crystal	space group	method	result
Ac2HgBr8	C2/m	ML-HSE06	predicted direct gap E<sub>g</sub>^dir 3.19 eV
Lu<sub>3</sub>Co<sub>2</sub>	P-3m1	ML-r²SCAN	ε<sub>2</sub> at 1.25 eV excluding the intraband (Drude) term 27.6